Surrogate-model predictions for possibly hypothetical materials (not first-principles results).

Compound, Space group, Theory, Valence band maximum below the vacuum level [eV]
BaInPTe(010) surface, Pmn2_1, ML-r²SCAN+rVV10, 4.98
La3Ga5O12(110) surface, I-43m, ML-r2SCAN meta-GGA, 5.66
C18H15BrF3NO(010) surface, P1, ML-r2SCAN meta-GGA, 5.53
Cs2KScSb2(010) surface, Ibam, ML-r2SCAN meta-GGA, 2.00